Values estimated by a neural network for known or invented materials (not first-principles results).

When Cs₃VO₄ (caesium orthovanadate) [No. 15] is calculated with ML-r2SCAN, the optical refractive index is 1.7. We ran ML-r2SCAN on Cu₂YSrP₄ [No. 194] and found that its mean interband ε″ (800–2500 nm) is 10.